trigonal Mn₅O₁₅PoSr₇ (P-3m1, trigonal), at 300 K by ML-r2SCAN+U -> isotope-pure lattice thermal conductivity (LTC) 2.30 W/(m K)
PtSn₄ on an AlN(0001) substrate by ML-r2SCAN with HSE06 band edges (remark: this method failed a lab check) -> n-type Schottky barrier 2.49 eV
orthorhombic Ca₄Ga₃Zn (010) (Pmm2, orthorhombic) by ML-r²SCAN -> workfunction 2.95 eV
rhombohedral CSbTe₃ (R-3, rhombohedral) by ML-r2SCAN+rVV10, quasi-harmonic to first order -> average linear CTE at 300 K (r2SCAN) 14.5 ppm/K
tetragonal IrPtSn₁₅V₁₅ (P-42₁m, tetragonal) by ML-r²SCAN -> mean linear CTE at 300 K 11.3 ppm/K
Au(110) contact to single-layer Bi₂Se₃ by ML-r2SCAN+rVV10 -> work of adhesion W_adh for rigid separation 0.82 J/m^2
melt-quenched amorphous Ta₀.₃₉Si₀.₃₂Nb₀.₁₆Al₀.₁₃O₂.₂₁ by ML-r2SCAN+rVV10 (remark: a learned potential made the glass) -> modulus of elasticity in tension 74 GPa
rhombohedral cesium hexabromouranate(V) (CsUBr₆) (R-3, rhombohedral) by ML-r2SCAN+U -> hole mass 9.2 m_e
film of I4₁/amd Sn(101) on I-4 Ti₃Ge(110) by ML-r2SCAN+rVV10 (remark: this method failed a lab check) -> work per unit area to separate the interface into two free surfaces 2.42 J/m^2
monoclinic O₃P₂Zr₃ (Cm, monoclinic) by ML-r²SCAN -> hole mass 0.70 m_e
film of P6₃/mmc InGaO₃(0001) on I4/mmm Ca₄P₂O(001) by ML-r2SCAN+rVV10 (remark: this method failed a lab check) -> work per unit area to separate the interface into two free surfaces 1.41 J/m^2
monoclinic Br₂Ca₆IN₃ (Pc, monoclinic) by ML-r²SCAN -> hole mass 11.8 m_e
triclinic C₁₂H₁₂Br₂CdGe₂O₂ (P-1, triclinic) by ML-HSE06 -> ion-clamped dielectric constant 3.10
melt-quenched amorphous Co₀.₂₁W₀.₁₆Si₀.₅₂C₀.₁₁ (density 2.394 g/cm³) by ML-r²SCAN (remark: a learned potential made the glass) -> ε(0) 17.8
monoclinic Ag₈In₂Sc (C2/m, monoclinic) by ML-r²SCAN -> shear modulus 26.2 GPa
monoclinic In₃Rh₂Zr₂ (C2/m, monoclinic) by ML-r²SCAN -> heat of formation -0.62 eV per atom
Na3LiLa4O8 (P1) by ML-r2SCAN, quasi-harmonic to first order -> average linear CTE at 300 K (r2SCAN) 14.6 ppm/K
monoclinic O₇Pa₂Ti (C2/c, monoclinic) by ML-r2SCAN+U -> incompressibility 179 GPa
melt-quenched amorphous Si-H-C (15 at.% H and 7 at.% C, balance Si, density 1.970 g/cm³) by ML-r2SCAN+rVV10 (remark: a learned potential made the glass) -> modulus of elasticity in tension 83 GPa
LaGa0.5Lu0.5O3/Sr0.5Ca0.5Zr0.25Sn0.75O3 on LaScO3(001) by an ML model of a dielectric-dependent hybrid with spin–orbit coupling (remark: this method failed a lab check) -> ΔEc (Sr₀.₅Ca₀.₅Zr₀.₂₅Sn₀.₇₅O₃ relative to LaGa₀.₅Lu₀.₅O₃) -2.08 eV
PbTiO₃–PbZrₓTi₁₋ₓO₃ (x = 0.75) heterointerface, strained to KTaO₃ (001) by an ML model of a dielectric-dependent hybrid with spin–orbit coupling (remark: this method failed a lab check) -> ΔEv (PbTiO₃ relative to PbZr₀.₇₅Ti₀.₂₅O₃) 0.12 eV
film of I-42d ZnSnP₂(110) on P6₃/mmc Hf(10-11) by ML-r2SCAN+rVV10 (remark: this method failed a lab check) -> work per unit area to separate the interface into two free surfaces 3.20 J/m^2
YZn3N3 (P63/mmc), Mg on Y's site by ML-r2SCAN with HSE06 band edges (remark: further charges may be stable) -> (0/−) acceptor level above the valence band 0.02 eV
amorphous Si52Zn48 oxide by ML-r2SCAN+rVV10 (remark: a learned potential made the glass) -> formation energy per atom -2.42 eV per atom
rhombohedral O₆SScZn₂ (R3, rhombohedral) by ML-r²SCAN -> hole mass 3.8 m_e
triclinic N₈Nb₈O₂₄Si₇Sn (P1, triclinic) by ML-HSE06 -> ion-clamped dielectric constant 4.66
melt-quenched amorphous Pb₀.₄₁Na₀.₂₃B₀.₂Ti₀.₁₆O₁.₁₄₅ by ML-r²SCAN (remark: a learned potential made the glass) -> ε(0) 15.7
tetragonal Ag₂BInTe₄ (I-4, tetragonal), neutral vacancy on the Ag sublattice (VAg), Ag-rich by ML-r2SCAN+rVV10 -> ΔEf 0.19 eV
tetragonal Ga₃Pt₄Sr₂Y (P-4m2, tetragonal) by ML-r²SCAN -> Drude plasma frequency 3.58 eV
triclinic Ca₇F₄₈Pb₂Zn₇ (P1, triclinic) by ML-r²SCAN -> shear modulus 14.9 GPa
tetragonal CdHgSe₂ (112) (P-4m2, tetragonal) by ML-r²SCAN -> NH₃ adsorption energy (r2SCAN) -0.81 eV
hexagonal CZnZr₂ (P6₃/mmc, hexagonal), neutral vacancy on the Zr sublattice (VZr), Zr-rich by ML-r²SCAN -> ΔEf 4.29 eV